Rough figures, taken from calculations and perturbed at random

4H-SiC, substitutional B on the Si site adjacent to a vacancy on the Si sublattice by approximate HSE06 (remark: B_Si–v_Si can rearrange into a lower defect) => -2/-3 level, VBM-referenced 2.26 eV
BAs in F-43m, migration of interstitial Ta, zinc-blende, charge 0, unpaired electrons: 1 by approximate HSE06 => migration barrier (in all three dimensions) 3.04 eV
alpha-Al2O3 in R-3c, nearest-neighbor pair of a Ti atom occupying an Al site and substitutional Ca on the Al sublattice by approximate HSE06 => complex binding energy for total charge 0 1.07 eV
hafnon, HfSiO4, Al on the Si site next to Ti in place of one Hf atom by approximate HSE06 => energy of the +2/+1 transition above the valence band top -0.13 eV
SrTiO3, Co_i in charge state +2, tetragonal, unpaired electrons: 1 by approximate HSE06 (remark: The search reached its limit of time before it had tried every likely hop, so a lower path is likelier than usual; If the spin changes on the way, to 3 unpaired electrons, the barrier in r2SCAN could be as low as 1.56 eV; If the spin changes on the way, to 3 unpaired electrons, the barrier in HSE06 could be as low as 1.48 eV) => migration energy (in all three dimensions) 1.52 eV
monoclinic ZrO2, Cl_O-V_Zr pair by approximate HSE06 (remark: Cl_O–v_Zr(0) can rearrange into a lower defect; the host may rearrange around Cl_O–v_Zr(0); Cl_O–v_Zr can rearrange into a lower defect; the host may rearrange around v_Zr(0); v_Zr can rearrange into a lower defect) => binding energy for all-neutral constituents 5.43 eV
hexagonal La2O3 in P-3m1, germanium replacing a lanthanum atom next to nitrogen on the oxygen site by approximate HSE06 (remark: the host may rearrange around Ge_La–N_O(-2)) => transition level above valence band (0/-2) 3.99 eV
wurtzite AlN in P63mc, Sc in place of one Al atom beside S replacing a N atom by approximate HSE06 => energy lowering upon pairing, S_N(+1) + Sc_Al(0) → S_N–Sc_Al(+1) -0.25 eV
rutile TiO2, 1NN complex of one Ga atom in place of a host Ti atom with the Mg_Ti substitutional defect by approximate HSE06 (remark: sensitive to the host's soft mode; Ga_Ti–Mg_Ti(0) may not be converged) => transition level above valence band (0/-3) 0.48 eV
monoclinic HfO2, complex of Ba replacing a Hf atom and an Y_Hf substitution by approximate HSE06 (remark: Ba_Hf–Y_Hf(-1) has rearranged away from the named sites; the host may rearrange around Ba_Hf–Y_Hf(-1)) => (-1/-3) level measured from the valence band maximum 2.09 eV
Cu2O in Pn-3m, N substituting for O adjacent to the Na_Cu substitutional defect by approximate HSE06 => Fermi-level-dependent binding energy at the valence band's top -0.94 eV
bixbyite In2O3, single Mg atom replacing In paired with substitutional N on the O site at nearest-neighbour distance by approximate HSE06 (remark: at or just beyond a band edge in HSE06) => transition level above valence band (-1/-2) 2.63 eV
rutile SnO2, complex of substitutional Zn on the Sn site and N on the O sublattice at nearest-neighbour separation by approximate HSE06 => binding energy of the complex formed via N_O(+2) + Zn_Sn(0) → N_O–Zn_Sn(+2) 5.03 eV
LaAlO3 in R-3c, C migration by the interstitial mechanism, rhombohedral, charge -2 by approximate HSE06 => migration barrier (in all three dimensions) 2.26 eV
SiGe in F-43m, Mn interstitial carrying total charge +1, ordered zinc-blende, unpaired electrons: 4 by approximate HSE06 => hopping barrier for long-range diffusion (in all three dimensions) 0.34 eV
α-quartz SiO2, complex of the Na interstitial and C on the Si sublattice at nearest-neighbour separation by approximate HSE06 (remark: C_Si–Na_i can rearrange into a lower defect) => binding energy of the pair in charge state +1 0.43 eV
Au in Fm-3m, helium migration by the interstitial mechanism, fcc by approximate r2SCAN (remark: The final single points moved r2SCAN's barrier by -0.08 eV, so it depends on the k-points, or on which electronic state a run finds) => diffusion barrier (in all three dimensions) 0.01 eV
beta-Ga2O3 in C2/m, complex of the O interstitial and the H_i defect at nearest-neighbour separation by approximate HSE06 => transition level above valence band (+1/-1) 2.54 eV
zinc-blende GaSb in F-43m, single H interstitial in the first coordination shell of Te substituting for Sb by approximate HSE06 (remark: the host may rearrange around Te_Sb–H_i(0); at or just beyond a band edge in HSE06) => thermodynamic +2/0 level above the valence band -0.14 eV
β-Si3N4, substitutional carbon on the nitrogen sublattice paired with a phosphorus atom occupying a silicon site by approximate HSE06 => binding energy with pair and constituents neutral 4.2 eV
zircon, ZrSiO4, P_Si-V_O complex by approximate HSE06 => binding energy associated with P_Si(-1) + v_O(-2) → P_Si–v_O(-3) 1.65 eV